Surrogate-model predictions for materials that may not exist.

| formula | symmetry | method | formation energy [eV/atom] |
|---|---|---|---|
| C4H4CuN2O4Re | P21/c | ML-r2SCAN+rVV10 | -0.56 |
| LaAuCd3 | P21/m | ML-DFT (r2SCAN) | -0.45 |
| BaK4Fe2 | Cmmm | ML-r2SCAN+rVV10 | 0.23 |
| Al3Cu2ZnGa6 | P4/mmm | ML-r2SCAN+rVV10 | 0.04 |
| Os5CoB4 | Pmmn | ML-DFT (r2SCAN) | -0.09 |
| BaGe10Sr | Pmmm | ML-DFT (r2SCAN) | -0.20 |
| SrCa2Br2F4 | I4/mmm | ML-DFT (r2SCAN) | -3.60 |
| Lu6CuIn5O18 | Cm | ML-hybrid DFT (HSE06) | -2.52 |
| NaBiOTe | P4/nmm | ML-DFT (r2SCAN) | -1.05 |
| Li2Pd4Al3 | C2/m | ML-DFT (r2SCAN) | -0.75 |
| Zr4V2N3Se3 | C2/c | ML-DFT (r2SCAN) | -1.50 |
| K4MnNb2Te8 | Fdd2 | ML-r2SCAN+rVV10 | -0.81 |